{"formula": "Pb3Ni on amorphous ZrO2", "xc": "ML-r²SCAN", "remark": "a learned potential made the glass; this method failed a lab check", "effective work function [eV]": 4.2}
{"formula": "crystalline Hf3AlC4 on amorphous ZrO2 with 7 O/nm² between them", "xc": "ML-r²SCAN", "remark": "a learned potential made the glass; this method failed a lab check", "effective work function [eV]": 3.8}
{"formula": "film of Ti on a-ZrO2, with 7 O/nm² at the interface", "xc": "ML-r²SCAN", "remark": "a learned potential made the glass; this method failed a lab check", "effective work function [eV]": 3.7}
{"formula": "film of Bi3Pb on a-HfSiO4", "xc": "ML-r²SCAN", "remark": "a learned potential made the glass; this method failed a lab check", "effective work function [eV]": 4.3}
{"formula": "film of W3Au on a-ZrO2", "xc": "ML-r²SCAN", "remark": "a learned potential made the glass; this method failed a lab check", "effective work function [eV]": 4.2}
{"formula": "crystalline RuW on amorphous ZrO2", "xc": "ML-r²SCAN", "remark": "a learned potential made the glass; this method failed a lab check", "effective work function [eV]": 4.1}
{"formula": "film of Ca3Sn on a-HfO2", "xc": "ML-r²SCAN", "remark": "a learned potential made the glass; this method failed a lab check", "effective work function [eV]": 3.2}
{"formula": "film of largely disordered Al3Ru on a-ZrO2", "xc": "ML-r²SCAN", "remark": "a learned potential made the glass; this method failed a lab check", "effective work function [eV]": 3.6}
{"formula": "film of crystalline Nb3Be on a-Al2O3", "xc": "ML-r²SCAN", "remark": "a learned potential made the glass; this method failed a lab check", "effective work function [eV]": 3.9}
{"formula": "BaCo on amorphous ZrO2", "xc": "ML-r²SCAN", "remark": "a learned potential made the glass; this method failed a lab check", "effective work function [eV]": 3.5}
{"formula": "crystalline Mo3AlC4 on amorphous HfO2", "xc": "ML-r²SCAN", "remark": "a learned potential made the glass; this method failed a lab check", "effective work function [eV]": 4.0}
{"formula": "film of largely disordered Zr3Rh on a-HfO2", "xc": "ML-r²SCAN", "remark": "a learned potential made the glass; this method failed a lab check", "effective work function [eV]": 3.5}
{"formula": "film of crystalline IrTa on a-HfO2, with 7 O/nm² at the interface", "xc": "ML-r²SCAN", "remark": "a learned potential made the glass; this method failed a lab check", "effective work function [eV]": 4.7}
{"formula": "Ta3Fe on amorphous SiO2", "xc": "ML-r²SCAN", "remark": "a learned potential made the glass; this method failed a lab check", "effective work function [eV]": 4.0}
{"formula": "film of Ba3V on a-Al2O3", "xc": "ML-r²SCAN", "remark": "a learned potential made the glass; this method failed a lab check", "effective work function [eV]": 3.3}
{"formula": "crystalline NbYC2 on amorphous ZrO2", "xc": "ML-r²SCAN", "remark": "a learned potential made the glass; this method failed a lab check", "effective work function [eV]": 3.8}
{"formula": "film of Ga3Ag on a-HfO2", "xc": "ML-r²SCAN", "remark": "a learned potential made the glass; this method failed a lab check", "effective work function [eV]": 3.9}
{"formula": "film of crystalline Os3Nb on a-ZrO2", "xc": "ML-r²SCAN", "remark": "a learned potential made the glass; this method failed a lab check", "effective work function [eV]": 4.3}
{"formula": "film of crystalline NbTlC2 on a-Al2O3", "xc": "ML-r²SCAN", "remark": "a learned potential made the glass; this method failed a lab check", "effective work function [eV]": 4.2}
{"formula": "Ga3Ru on amorphous Al2O3", "xc": "ML-r²SCAN", "remark": "a learned potential made the glass; this method failed a lab check", "effective work function [eV]": 3.8}
{"formula": "film of Pt3Pb on a-Al2O3", "xc": "ML-r²SCAN", "remark": "a learned potential made the glass; this method failed a lab check", "effective work function [eV]": 4.7}
{"formula": "film of Y3Co on a-ZrO2", "xc": "ML-r²SCAN", "remark": "a learned potential made the glass; this method failed a lab check", "effective work function [eV]": 3.6}
{"formula": "film of BiV on a-HfO2", "xc": "ML-r²SCAN", "remark": "a learned potential made the glass; this method failed a lab check", "effective work function [eV]": 4.2}
{"formula": "film of crystalline VWN2 on a-SiO2", "xc": "ML-r²SCAN", "remark": "a learned potential made the glass; this method failed a lab check", "effective work function [eV]": 3.9}
{"formula": "film of TiTa on a-HfO2", "xc": "ML-r²SCAN", "remark": "a learned potential made the glass; this method failed a lab check", "effective work function [eV]": 3.6}
{"formula": "film of Hf3W on a-ZrO2", "xc": "ML-r²SCAN", "remark": "a learned potential made the glass; this method failed a lab check", "effective work function [eV]": 3.7}
{"formula": "Pt3Ga on amorphous HfO2", "xc": "ML-r²SCAN", "remark": "a learned potential made the glass; this method failed a lab check", "effective work function [eV]": 4.8}
{"formula": "film of largely disordered Zr3Rh on a-Al2O3", "xc": "ML-r²SCAN", "remark": "a learned potential made the glass; this method failed a lab check", "effective work function [eV]": 3.6}
{"formula": "film of largely disordered HfPb on a-HfSiO4", "xc": "ML-r²SCAN", "remark": "a learned potential made the glass; this method failed a lab check", "effective work function [eV]": 4.0}
{"formula": "film of TlRu on a-HfO2", "xc": "ML-r²SCAN", "remark": "a learned potential made the glass; this method failed a lab check", "effective work function [eV]": 4.0}
{"formula": "film of Ti3Sb on a-HfO2", "xc": "ML-r²SCAN", "remark": "a learned potential made the glass; this method failed a lab check", "effective work function [eV]": 3.5}
{"formula": "crystalline CuZr on amorphous ZrO2 with 4.5 O/nm² between them", "xc": "ML-r²SCAN", "remark": "a learned potential made the glass; this method failed a lab check", "effective work function [eV]": 3.6}